Estimated by a model fitted to DFT

At the surrogate r²SCAN+rVV10 level, tetragonal IrO2(110)/cubic TiC(100) shows a work per unit area to separate the interface into two free surfaces of 2.7 J m⁻².
At the surrogate r²SCAN+rVV10 level, Pmmn RuB2(001) on Pm-3m PrCd(111) shows a work per unit area to separate the interface into two free surfaces of 3.6 J m⁻².
According to surrogate r²SCAN+rVV10, Ca(001) on top of Ta-terminated ε-TaN-structured TaN(0001) (remark: this method has passed no lab check, and failed one on pairs that react) has a reversible work per unit area to separate the interface into two free surfaces of 2.9 J m⁻².
According to surrogate r²SCAN+rVV10, orthorhombic Pd7Se4(100)/cubic RbCl(100) (remark: this method failed a lab check: work of separation) has a work per unit area to separate the interface into two free surfaces of 0.5 J m⁻².